Output of a DFT surrogate for possibly hypothetical materials (not calculations):

Cl_{O} in LaTa3O9 (#12) (growth conditions most conducive to defect formation) was studied in ML-r2SCAN with HSE06 band edges (remark: further charges may be stable), where its defect formation energy at mid-gap equals -0.2 eV.
Within ML-HSE06 + SOC, In0.75Al0.1875Ga0.0625As/GaSb on InSb(001) (remark: this method failed a lab check) is found to have a CBO (GaSb − In0.75Al0.1875Ga0.0625As) of 0.5 eV.